Values estimated by a neural network for known or invented materials (not calculations).

We ran ML-DFT (r2SCAN) on CuS on top of AlAs(110) and found that its interfacial energy γ is 0.2 J/m2.
When CuAl on top of 3C-SiC(110) is calculated with ML-DFT (r2SCAN), the interfacial energy γ is 2.3 J/m2.
When Zr3Si2 on top of AlGaN2(0001) is calculated with ML-DFT (r2SCAN), the interfacial energy γ is 0.2 J/m2.
When PdCu3 on top of GaN(0001) is calculated with ML-DFT (r2SCAN), the interfacial energy γ is 1.5 J/m2.
When Cr3Si on top of H-terminated diamond(100) is calculated with ML-DFT (r2SCAN), the interfacial energy γ is 3.0 J/m2.
We ran ML-DFT (r2SCAN) on YB12 on AlN(10-10) and found that its interfacial energy γ is 2.6 J/m2.
When Ni3Al on top of CdTe(001) is calculated with ML-DFT (r2SCAN), the interfacial energy γ is 1.2 J/m2.
When YSb on top of AlP(110) is calculated with ML-DFT (r2SCAN), the interfacial energy γ is 0.7 J/m2.
When Rh2Ge on top of InAs(110) is calculated with ML-DFT (r2SCAN), the interfacial energy γ is 0.7 J/m2.
We ran ML-DFT (r2SCAN) on Zr5Ge3 on top of InGaAs2(110) and found that its interfacial energy γ is 0.2 J/m2.
When YPb3 on top of Ge(110) is calculated with ML-DFT (r2SCAN), the interfacial energy γ is 0.2 J/m2.
We ran ML-DFT (r2SCAN) on PtSn4 on top of β-Ga2O3(001) and found that its interfacial energy γ is 1.2 J/m2.